Output of a DFT surrogate for real and hypothetical materials

* Sr₃HfTa₂Nb₂O₁₅ [#8]: ML-hybrid DFT (HSE06) estimated bandgap 3.90 eV
* Hf₃Sc₈Ti₄P₁₂N₆ [#123]: ML-hybrid DFT (HSE06) estimated bandgap 0.00 eV